Machine-learning estimates, not calculations

HfO2 in Pca21, Sn substituting for Hf paired with Sn occupying one Hf site at nearest-neighbour distance / estimated HSE06 (remark: shallow levels aren't counted) / energy of the 0/-2 transition above the valence band top 4.61 eV
wurtzite AlN in P63mc, hexagonal, interstitial vanadium atom neighboring Hf on the Al site / ML-predicted HSE06 hybrid DFT / binding energy (positive if they attract) (Fermi level at mid-gap) -0.06 eV
4H-SiC, Cu at a C site paired with a Ga_Si substitution / estimated HSE06 / binding energy with pair and constituents neutral 1.55 eV
zinc-blende GaAs, interstitial Fe next to interstitial H / ML-estimated HSE06 / complex binding energy with E_F at the valence band's top -0.17 eV
cubic In2O3, Mg occupying one In site in the first coordination shell of an extra N atom between lattice sites / ML-estimated HSE06 / pair binding energy (Mg_In(0) + N_i(+2) → Mg_In–N_i(+2)) 1.74 eV
C, -1 state of diffusing Re interstitials, diamond-cubic / ML-predicted r2SCAN / migration barrier 4.35 eV
crystalline InGaZnO4, with Ga and Zn ordered in rows, complex of La substituting for Zn and Lu substituting for Ga / surrogate HSE06 / binding energy for all-neutral constituents 0.1 eV
Hf0.5Zr0.5O2 in hafnia's polar orthorhombic form, with Hf and Zr in alternate (001) planes, C occupying one Zr site as a nearest neighbour of Ti on the Hf sublattice / estimated HSE06 / binding energy (positive if they attract) (C_Zr(+3) + Ti_Hf(+1) → C_Zr–Ti_Hf(+4)) 0.44 eV
Si in Fd-3m, Ru migration by the vacancy mechanism, diamond-cubic, on Si's site, paired with a vacancy of Si, charge +1 / surrogate r2SCAN / migration barrier 1.68 eV
h-BN in P63/mmc, 1NN complex of Fe at a site normally held by B with substitutional O on the N site / ML-HSE06 / binding energy (positive if they attract) (between neutral defects) 4.35 eV
zinc-blende InP in F-43m, As_In-Cr_i complex / surrogate HSE06 (remark: shallow levels aren't counted) / +2/+1 thermodynamic level below the CBM 0.76 eV
Ge in Fd-3m, hafnium migration by the interstitial mechanism, diamond-cubic, charge +4 / surrogate HSE06 / migration barrier 1.53 eV
rhombohedral LaAlO3 in R-3c, aluminum interstitial beside an yttrium atom occupying a lanthanum site / ML-estimated HSE06 (remark: shallow levels aren't counted) / transition level above valence band (+2/+1) 4.45 eV
cubic BAs, Si atom occupying a B site paired with a N atom at an interstitial site / ML-estimated HSE06 / energy gain upon Si_B(+1) + N_i(-1) → Si_B–N_i(0) 0.8 eV
zinc-blende ZnSe, +1 state of As on the Se site paired with a Se vacancy / ML-estimated HSE06 / kinetic barrier to long-range diffusion 1.69 eV
zinc-blende SiGe in F-43m, interstitial H next to interstitial Na, an ordered alloy / surrogate HSE06 (remark: shallow levels aren't counted) / thermodynamic +2/0 level above the valence band 0.03 eV
rutile GeO2, single C atom replacing O with one C atom in place of a host O atom as its nearest neighbour / ML-predicted HSE06 / pair binding energy at total charge +1 4.32 eV
monoclinic ZrO2, W occupying one Zr site immediately neighbouring F on the O sublattice / surrogate HSE06 (remark: shallow levels aren't counted) / ε(+3/+2) − E_V 2.74 eV
wurtzite ZnO in P63mc, nearest-neighbor pair of Hf at a Zn site and an Ag_Zn substitution / estimated HSE06 (remark: shallow levels aren't counted) / depth of the +2/+1 level below the CBM 2.2 eV
HfSiO4, diffusing Ag interstitials, q = -1, zircon-type / estimated r2SCAN / activation energy for migration 0.22 eV
tetragonal SrTiO3, Ca in place of one Sr atom next to Hf on the Ti site / estimated HSE06 / fixed-charge binding energy (q = 0) -0.16 eV
wurtzite BeO, nearest-neighbour pair of the V_Be defect and the S-on-O substitution / ML-estimated HSE06 / binding energy with pair and constituents neutral 4.49 eV
fluorite CaF2, Mg on Ca's site next to interstitial O / estimated HSE06 (remark: shallow levels aren't counted) / E(+1/0) − E_VBM 1.5 eV
α-quartz SiO2, nearest-neighbour pair of a single C atom replacing O and an extra O atom between lattice sites / surrogate HSE06 (remark: shallow levels aren't counted) / -1/-2 level relative to the VBM 6.69 eV
bulk 2H-WS2, single Be atom replacing W as a nearest neighbour of P occupying one W site / ML-HSE06 / binding energy associated with Be_W(0) + P_W(0) → Be_W–P_W(0) 0.5 eV
NiSi, Sn(Si) diffusing via V(Si), orthorhombic / estimated r2SCAN / migration barrier 1.88 eV
bcc Ta, Mg substituting Ta and migrating via a Ta vacancy / estimated r2SCAN / migration barrier 0.82 eV
β-Ga2O3, Be_i-Ni_i complex / ML-estimated HSE06 / neutral complex dissociation energy 0.43 eV
zinc-blende AlAs in F-43m, nearest-neighbor pair of a missing Al atom and Ta in place of one Al atom / ML-estimated HSE06 (remark: shallow levels aren't counted) / thermodynamic +2/+1 level above the valence band 0.01 eV
wurtzite GaN in P63mc, Hf-on-Ga substitution immediately neighbouring the Na_Ga substitutional defect / ML-predicted HSE06 / binding energy (positive if they attract) (Hf_Ga(+1) + Na_Ga(0) → Hf_Ga–Na_Ga(+1)) 0.33 eV
sinoite (Si2N2O), single F interstitial immediately neighbouring the Sb-on-Si substitution / ML-estimated HSE06 / equilibrium binding energy at mid-gap 1.66 eV
hexagonal La2O3, substitutional C on the La site with the V_O defect as its nearest neighbour / estimated HSE06 / neutral binding energy 1.9 eV